Surrogate-model predictions

[ML-estimated r2SCAN+rVV10] Fm-3m Pd(111) on P4/mbm Mo3B2(110): separation work = 5.1 J/m2
[ML-estimated r2SCAN+rVV10] hexagonal Sr (10-10)/trigonal Sc2C (0001) interface: separation work = 1.4 J/m2
[ML-estimated r2SCAN+rVV10] P-3m1 Ti2O(0001) on P63/mmc PdTe(0001): separation work = 3.9 J/m2
[ML-estimated r2SCAN+rVV10] cubic Au (100)/orthorhombic CaAg (001) interface: separation work = 2.6 J/m2